ML estimates for real and hypothetical materials (not first-principles results):

| Formula | Symmetry | Theory | Result |
|---|---|---|---|
| Mn6V2S9O35 | P4/m | ML-r2SCAN+U | predicted bandgap energy 0.91 eV |
| Mn₃TiGe₂(OsO₄)₆ | P1 | ML-r2SCAN+U | ΔH_f -1.63 eV atom⁻¹ |